Surrogate-model predictions

formula & theory & remark & result \\
\hline
Rh (001)/B$_{2}$O$_{3}$ (01$\bar{1}$1) (trigonal boria type) & ML-predicted r2SCAN+rVV10 & this method failed a lab check: a work of adhesion's change between two substrates & interfacial cleavage energy 0.55 J m-2 \\
P42/mmc PtS(101) on Pnma Sr3GeO(010) & ML-predicted r2SCAN+rVV10 & - & work of separation (WoS) 1.87 J m-2 \\
HfN (100)/Ga$_{3}$PO$_{7}$ (11$\bar{2}$0) & ML-predicted r2SCAN+rVV10 & this method failed a lab check: work of separation & work of separation (WoS) 3.35 J m-2 \\
Ni (111)/MoSi-ended Mo$_{3}$Si (001) (A15 type) & ML-predicted r2SCAN+rVV10 & this method has passed no lab check, and failed one on pairs that react & interfacial cleavage energy 4.62 J m-2 \\
MgAg (100)/Pt$_{2}$Si (100) & ML-predicted r2SCAN+rVV10 & - & work of separation (WoS) 2.79 J m-2 \\
TiN (100)/TiRe (110) & ML-predicted r2SCAN+rVV10 & - & work of separation (WoS) 3.02 J m-2 \\
Sb (0001)/NaTmS$_{2}$ (0001) & ML-predicted r2SCAN+rVV10 & this method failed a lab check: work of separation & work of separation (WoS) 0.25 J m-2 \\
Zr$_{3}$AlN (001)/InGaZnO$_{4}$ (11$\bar{2}$0) & ML-predicted r2SCAN+rVV10 & this method failed a lab check: work of separation & work of separation (WoS) 3.12 J m-2 \\